Surrogate-model predictions

At the ML-r²SCAN+rVV10 level, a Mg2SiO4(100) (Pnma)/SrGa4O7(100) (C2/c) junction shows a work of separation of 1.84 J/m².

According to ML-r²SCAN+rVV10, a ZrTe(10-11) (P-6m2)/V2C(111) (Pbcn) junction has a work of separation of 3.12 J/m².

At the ML-r²SCAN+rVV10 level, a BaMoO3(100) (Pm-3m)/Ni3Sn4(001) (C2/m) junction shows a work of separation of 1.75 J/m².

According to ML-r²SCAN+rVV10, a FePt(001) (P4/mmm)/YTaO4(001) (P2/c) junction (remark: this method failed a lab check: work of separation) has a work of separation of 1.8 J/m².

According to ML-r²SCAN+rVV10, a FeRh(110) (Pm-3m)/ZrO2(110) (Pca21) junction (remark: this method failed a lab check: work of separation) has a work of separation of 1.84 J/m².

According to ML-r²SCAN+rVV10, Fm-3m ThP(100) on Fm-3m HfC(100) has a work of separation of 1.32 J/m².

At the ML-r²SCAN+rVV10 level, I4/mmm TiAl3(101) on R-3c InBO3(10-14) (remark: this method failed a lab check: work of separation) shows a work of separation of 1.96 J/m².

According to ML-r²SCAN+rVV10, an YSi2(101) (I41/amd)/SbI3(01-12) (R-3) junction (remark: this method failed a lab check: work of separation) has a work of separation of 1.53 J/m².

At the ML-r²SCAN+rVV10 level, a SrTl(100) (Pm-3m)/TaC(100) (Fm-3m) junction shows a work of separation of 1.45 J/m².

At the ML-r²SCAN+rVV10 level, a BaNb4O6(001) (P4/mmm)/Li2CeP2(0001) (P-3m1) junction (remark: this method failed a lab check: work of separation) shows a work of separation of 1.06 J/m².

At the ML-r²SCAN+rVV10 level, a TiIr3(110) (Pm-3m)/Li(110) (Im-3m) junction shows a work of separation of 3.21 J/m².

At the ML-r²SCAN+rVV10 level, a TiB(210) (Pnma)/YZn(110) (Pm-3m) junction shows a work of separation of 2.74 J/m².

At the ML-r²SCAN+rVV10 level, a V3B2(201) (P4/mbm)/LiZnP(110) (F-43m) junction (remark: this method failed a lab check: work of separation) shows a work of separation of 2.6 J/m².

According to ML-r²SCAN+rVV10, a TbZn(110) (Pm-3m)/Hf3Ge2(100) (P4/mbm) junction has a work of separation of 2.69 J/m².

According to ML-r²SCAN+rVV10, a CaSnO3(010) (Pnma)/SrN2O6(100) (Pa-3) junction has a work of separation of 0.6 J/m².

According to ML-r²SCAN+rVV10, an AgBr(100) (Fm-3m)/Th2N2Te(101) (I4/mmm) junction has a work of separation of 1.08 J/m².